NiLu$_6$Te$_2$ (space group P$\bar{6}$2m) by ML-r2SCAN -> direction-averaged coefficient of linear thermal expansion (CLTE) at 300 K 13.3 ppm/°C
HfC (space group Fm$\bar{3}$m) by ML-r2SCAN -> direction-averaged coefficient of linear thermal expansion (CLTE) at 300 K 5.4 ppm/°C
VTi$_{17}$Rb$_6$N$_{26}$ (space group C2/c) by ML-r2SCAN -> direction-averaged coefficient of linear thermal expansion (CLTE) at 300 K 8.1 ppm/°C
W$_3$S$_4$ (space group R$\bar{3}$) by ML-r2SCAN -> direction-averaged coefficient of linear thermal expansion (CLTE) at 300 K 8.1 ppm/°C
TiMnAuP (space group P4/nmm) by ML-r²SCAN+rVV10, quasi-harmonic to first order -> direction-averaged linear expansion coefficient α$_L$(300 K) computed with the r2SCAN functional 14.4 ppm/°C
Hf$_4$GeO (space group R$\bar{3}$m) by ML-r²SCAN, quasi-harmonic to first order -> direction-averaged linear expansion coefficient α$_L$(300 K) computed with the r2SCAN functional 7.7 ppm/°C
Ta$_2$Pt (space group I4/mmm) by ML-r2SCAN -> direction-averaged coefficient of linear thermal expansion (CLTE) at 300 K 7.0 ppm/°C
Ge$_3$C (space group P$\bar{4}$m2) by ML-r2SCAN -> direction-averaged coefficient of linear thermal expansion (CLTE) at 300 K 5.8 ppm/°C
GaScZn$_4$O$_7$ (space group P6$_3$/mmc) by ML-r2SCAN -> direction-averaged coefficient of linear thermal expansion (CLTE) at 300 K 4.6 ppm/°C
Pd$_{16}$Te$_7$ (space group I$\bar{4}$3m) by ML-r²SCAN, quasi-harmonic to first order -> direction-averaged linear expansion coefficient α$_L$(300 K) computed with the r2SCAN functional 13.2 ppm/°C
ordered Na$_{0.5}$Li$_{0.5}$Ge$_2$As$_3$ (space group I4/m) by ML-r²SCAN+rVV10 -> direction-averaged coefficient of linear thermal expansion (CLTE) at 300 K 15.2 ppm/°C
Al$_3$MgAs$_3$Te (space group Pmn2$_1$) by ML-r2SCAN -> direction-averaged coefficient of linear thermal expansion (CLTE) at 300 K 5.1 ppm/°C
GaScLaSiGe$_2$ (space group P$\bar{3}$m1) by ML-r2SCAN -> direction-averaged coefficient of linear thermal expansion (CLTE) at 300 K 12.1 ppm/°C
ordered Ta$_{0.875}$Nb$_{0.125}$ (space group R$\bar{3}$m) by ML-r²SCAN, quasi-harmonic to first order -> direction-averaged linear expansion coefficient α$_L$(300 K) computed with the r2SCAN functional 6.5 ppm/°C
Co$_2$SnI$_6$ (space group P$\bar{3}$1m) by ML-r²SCAN+rVV10, quasi-harmonic to first order -> direction-averaged linear expansion coefficient α$_L$(300 K) computed with the r2SCAN functional 21.3 ppm/°C
Au$_5$Ca (space group P6/mmm) by ML-r2SCAN -> direction-averaged coefficient of linear thermal expansion (CLTE) at 300 K 17.0 ppm/°C
ScNbSi (space group Pnma) by ML-r²SCAN, quasi-harmonic to first order -> direction-averaged linear expansion coefficient α$_L$(300 K) computed with the r2SCAN functional 7.6 ppm/°C
RhTiSb (space group F$\bar{4}$3m) by ML-r2SCAN -> direction-averaged coefficient of linear thermal expansion (CLTE) at 300 K 7.4 ppm/°C
AuBaSb$_2$ (space group Cmcm) by ML-r2SCAN -> direction-averaged coefficient of linear thermal expansion (CLTE) at 300 K 18.1 ppm/°C
TiAl8BiC8 (space group Pm) by ML-r2SCAN -> direction-averaged coefficient of linear thermal expansion (CLTE) at 300 K 5.6 ppm/°C
GaLaO$_3$ (space group Pcca) by ML-r²SCAN, quasi-harmonic to first order -> direction-averaged linear expansion coefficient α$_L$(300 K) computed with the r2SCAN functional 6.1 ppm/°C
WBi$_2$O$_7$ (space group R3) by ML-r²SCAN, quasi-harmonic to first order -> direction-averaged linear expansion coefficient α$_L$(300 K) computed with the r2SCAN functional 6.8 ppm/°C
Pt$_2$Zr$_6$C (space group P2$_1$/c) by ML-r²SCAN, quasi-harmonic to first order -> direction-averaged linear expansion coefficient α$_L$(300 K) computed with the r2SCAN functional 7.5 ppm/°C
InB$_2$Sb$_3$ (space group R32) by ML-r2SCAN -> direction-averaged coefficient of linear thermal expansion (CLTE) at 300 K 7.6 ppm/°C